Surrogate-model predictions

hexagonal gallium nitride, (Ni_i + Be_i) complex; ML-HSE06 (remark: shallow levels aren't counted); (+3/+2) triple donor level above the valence band: 0.7 eV
β-Si3N4 in P63/m, Ca on Si's site next to interstitial O; ML-HSE06 (remark: shallow levels aren't counted); (0/−1) acceptor level above the valence band: 1.49 eV
alpha-aluminum oxide in R-3c, (Fe_i + Mg_Al) complex; ML-HSE06 (remark: shallow levels aren't counted); (+1/0) donor level above the valence band: 3.6 eV
4H-silicon carbide in P63mc, (Cr_i + S_Si) complex; ML-predicted HSE06 (remark: shallow levels aren't counted); (+2/+1) double donor level above the valence band: 1.42 eV
hexagonal boron nitride, (Zr_B + Sn_B) complex; estimated HSE06 (remark: shallow levels aren't counted); (+2/0) transition level above the valence band: 2.41 eV
zinc-blende cadmium telluride in F-43m, (Cl_Te + C_Cd) complex; surrogate HSE06 (remark: shallow levels aren't counted); (0/−1) acceptor level above the valence band: 1.48 eV
ordered Hf0.5Zr0.5O2 in Pc, (Se_O + N_O) complex, an ordered alloy; ML-estimated HSE06 (remark: shallow levels aren't counted); (+5/+3) transition level above the valence band: 1.33 eV
monoclinic hafnia in P21/c, (Te_O + Fe_Hf) complex; surrogate HSE06 (remark: shallow levels aren't counted); (+7/+5) transition level above the valence band: 0.37 eV
alpha-quartz silica, (Y_Si + B_Si) complex; ML-estimated HSE06 (remark: shallow levels aren't counted); (+1/0) donor level above the valence band: 1.06 eV
rutile titanium dioxide in P42/mnm, (Fe_i + O_Ti) complex; ML-HSE06 (remark: shallow levels aren't counted); (−1/−2) double acceptor level above the valence band: 2.89 eV
zinc-blende ZnTe, (C_i + N_Te) complex; estimated HSE06 (remark: shallow levels aren't counted); (−1/−2) double acceptor level above the valence band: 2.09 eV
cubic yttria in Ia-3, (F_O + As_O) complex; surrogate HSE06 (remark: shallow levels aren't counted); (+6/+4) transition level above the valence band: 0.74 eV